# Estimates from a network trained on simulations

We ran ML-hybrid DFT (HSE06) on Li2BaMg2SiTe2 (R-3m) and found that its predicted band gap Eg is 1.09 eV.